Surrogate-model predictions

According to ML-DFT-HSE06, La on Hf's site next to P on O's site in monoclinic HfO2 (P21/c) (remark: shallow levels aren't counted) has a transition level above valence band (+6/+4) of 1.28 eV.